According to ML-r²SCAN+rVV10 with HSE06 band edges, Cu(001) deposited on Y2SiO5(001) has a barrier height Φ_Bn of 3.19 eV.
According to ML-r²SCAN+rVV10, amorphous Sb53Al20Si19Y8 oxide (remark: a learned potential made the glass) has a formation energy per atom (E_form) of -2.22 eV atom⁻¹.
According to ML-r2SCAN meta-GGA, the Zn–Ti exchange defect in TiZn (space group P4/nmm, No. 129) (charge: 0) has a defect formation energy E_form of a closely spaced antisite pair of 1.44 eV.
At the ML-r2SCAN meta-GGA level, non-crystalline SiMgZnTiOxNy (Si:Mg:Zn:Ti = 64:18:13:5, O:N = 72:28) (remark: a learned potential made the glass) shows a formation energy per atom (ΔE_f) of -2.28 eV atom⁻¹.
According to ML-r²SCAN+rVV10, tin aluminum silicon gallium oxide glass (Al/(Sn+Al+Si+Ga) = 0.29, Si/(Sn+Al+Si+Ga) = 0.16, Ga/(Sn+Al+Si+Ga) = 0.14) (remark: a learned potential made the glass) has an E-modulus of 123 GPa.
According to ML-r²SCAN+U, Y2CoRhO6 (space group P21/c, No. 14) has a formation energy of -2.57 eV atom⁻¹.
At the ML-r²SCAN+rVV10 level, non-crystalline Zn0.44In0.41Sn0.15O1.355 (remark: a learned potential made the glass) shows a mass per unit volume of 6.41 g/cm3.
At the ML-r2SCAN meta-GGA level, Zr3In2Al (space group P4/mmm, No. 123) shows a room-temperature resistivity of 19.7 μΩ·cm.